compound & space group & system & method & remark & result \\
\hline
LaNb$_{3}$O$_{9}$ & C2/m, monoclinic & lanthanum interstitial & ML-HSE & further charges may be stable & donor level (+1/0) above E$_{v}$ 3.31 eV \\
LiMn2O3 & P1 & neutral O vacancy, O-rich & ML-r2SCAN+U & - & defect formation energy 3.80 eV \\